At the ML-r2SCAN+D4 level, rhombohedral AlSiSe [R-3m, no. 166] shows a lattice contribution to the thermal conductivity at 300 K (directional average, single isotope per element, r2SCAN + BTE) of 30.8 W/m·K. According to ML-r2SCAN+rVV10, cubic Hg<sub>3</sub>BeSe<sub>4</sub> [P-43m, no. 215] has a lattice contribution to the thermal conductivity at 300 K (directional average, single isotope per element, r2SCAN + BTE) of 0.58 W/m·K.